Machine-learning estimates for materials that may not exist (not simulated directly)

La2Sr6CuOs (Fm-3m); ML-DFT-r2SCAN; ρλ 32.2 ×10⁻¹⁶ Ω m²
KNaEuTaO5 (P4/nmm); ML-r2SCAN and HSE06; intensity of the strongest IR band 1866 km/mol
Al0.375Ga0.625As0.625P0.375–InGaAs (In content 25%) heterointerface, coherently strained to (001)-oriented GaAs; ML-HSE06 + SOC; estimated band gap Eg of Al0.375Ga0.625As0.625P0.375 1.89 eV
C16H15N2O3Se (P-1); ML-r2SCAN+rVV10; DOS effective mass md* of the conduction band 6.1 m0
Y8Fe3Co9Cu18Si6 (I-42m); ML-DFT-r2SCAN; lowest plasmon excitation energy 14.9 eV
SmCoIrO6 (P312); ML-r2SCAN+U shifted to the HSE06 gap; real part of the complex refractive index at 589 nm 3.46
Hf3Cu2Au (P4mm); ML-DFT-r2SCAN; Im ε_inter at ħω = 1.25 eV 21.2
In4Pd3Al (P4/mmm); ML-DFT-r2SCAN; Im ε_inter at ħω = 1 eV 34.8
Li2RbK2AgSb2 (R-3m); ML-r2SCAN+rVV10 shifted to the HSE06 gap; ideal solar cell efficiency η (thickness L = 0.5 μm, direct absorption) 18.9 %
palladium(001)/N-ended Ti3AlN(001) interface; ML-r2SCAN+rVV10; interfacial distance 1.72 angstrom
Na2WMoO6 (Fm-3m); ML-DFT-r2SCAN; minimum unscreened plasma energy over polarizations 3.23 eV
Na2HfF6 (sodium hexafluorohafnate) (P-31m), 300 K; ML-DFT-r2SCAN; CV/V 2.61 MJ/(m³ K)
MnOsGe2O8 (I-4m2); ML-r2SCAN+U; D(EF) 0.124 per eV per atom
TmMgTiSi2 (P4/mbm); ML-DFT-r2SCAN; Im ε_inter at ħω = 3 eV 13.9
LaZr2Zn2 (I4/mmm); ML-DFT-r2SCAN; ρ_calc 6.59 g/cc
MgZrP2 (R-3m); ML-DFT-r2SCAN; reflectivity at 550 nm 44.2 %
Ho3CuSnS7 (P63); ML-DFT-r2SCAN (remark: 4f levels left out); estimated band gap volume deformation potential -1.72 eV
Ba2Pd3Sn4Y (P-4m2); ML-DFT-r2SCAN; ρλ 20.5 ×10⁻¹⁶ Ω m²
La3Zn4Ga7 (C2/m); ML-DFT-r2SCAN; lowest plasma frequency ωp 2.95 eV
Mo3TeO12 (P1), (100) surface, from the bulk band edges; ML-DFT-r2SCAN; electron affinity χ 7.07 eV
ErZn2Fe5Pt2Rh3 (I-4); ML-DFT-r2SCAN; solar absorptance of an opaque sample 40.1 %
Li2BaO2 (Cmc21); ML-r2SCAN+U; Young's modulus 91 GPa
Zn2TeCl6 (C2/m); ML-DFT-HSE06; birefringence Δn 0.301
Cd3AsSe4I (P63mc); ML-r2SCAN+rVV10 and r2SCAN; combined IR intensity of all vibrational modes 1371 km/mol
YTiNbO6 (P-31c); ML-DFT-r2SCAN; A^U 0.59
Ca2HgSb2 (Cmc21); ML-DFT-HSE06; estimated minimum direct band gap with spin-orbit coupling 0.59 eV
CaLa2AuO6 (P-1); ML-r2SCAN+U and HSE06; combined IR intensity of all vibrational modes 7947 km/mol
Ba3GaS4Cl (Pnma), 300 K; ML-r2SCAN+rVV10; κ_lat (grain size 100 nm) 0.69 W m⁻¹ K⁻¹
Ca8Au2Al (Cm); ML-DFT-r2SCAN; lowest plasma frequency ωp 1.78 eV
LiLaEuH6 (P3); ML-DFT-r2SCAN; in-plane (ab) electron effective mass 1.11 m0
ordered Si0.125Ge0.875 (P-43m); ML-DFT-r2SCAN; ν 0.200
LaYPt4Ga2 (P-6m2); ML-DFT-r2SCAN; Drude plasma energy (maximum over directions) 5.17 eV